Approximate values from a learned model for real and hypothetical materials.

We ran ML-r²SCAN+rVV10 on the LaS (100)/tetragonal ZrO2 (001) interface and found that its interface dipole is -1.78 eV. We ran ML-r²SCAN+rVV10 on Cmcm TiSi2(001) on I-42m Cu2CdGeSe4(001) and found that its interface dipole is -0.02 eV. We ran ML-r²SCAN+rVV10 on the Nb (110)/B4C (010) interface and found that its interface dipole is 0.18 eV. We ran ML-r²SCAN+rVV10 on the AlF3 (0001)/NdOBr (001) interface and found that its interface dipole is 0.64 eV. We ran ML-r²SCAN+rVV10 on the Re (10-10)/orthorhombic SrZrO3 (010) interface and found that its interface dipole is 1.62 eV. We ran ML-r²SCAN+rVV10 on the Ga2AsP (112) [zincblende (110)]/CsCl (110) interface and found that its interface dipole is 1.61 eV. We ran ML-r²SCAN+rVV10 on P6/mmm AlB2(10-11) on Pca21 PtO2(100) and found that its interface dipole is -2.96 eV. We ran ML-r²SCAN+rVV10 on P-3m1 ZrS2(0001) on I41/amd YVO4(100) and found that its interface dipole is -0.08 eV. When the HfN (100)/GeSe (100) interface is calculated with ML-r²SCAN+rVV10, the interface dipole is -1.59 eV. When the ZrN (100)/MgSb2O6 (001) interface is calculated with ML-r²SCAN+rVV10, the interface dipole is -3.03 eV. We ran ML-r²SCAN+rVV10 on R-3m KHoS2(10-14) on R-3m RbLaS2(0001) and found that its interface dipole is 0.73 eV. When the YTaO4 (001)/PbZrO3 (011) interface is calculated with ML-r²SCAN+rVV10, the interface dipole is 0.50 eV. When the ZnO (11-20)/InSe (0001) [P-6m2] interface is calculated with ML-r²SCAN+rVV10, the interface dipole is 0.58 eV. We ran ML-r²SCAN+rVV10 on the SrTe (100)/Cs2HgO2 (001) interface and found that its interface dipole is 2.05 eV. When the LaOBr (001)/HfSiO4 (110) interface is calculated with ML-r²SCAN+rVV10, the interface dipole is -0.23 eV. When the La2O2S (0001)/Te2O5 (10-1) interface is calculated with ML-r²SCAN+rVV10, the interface dipole is -1.39 eV.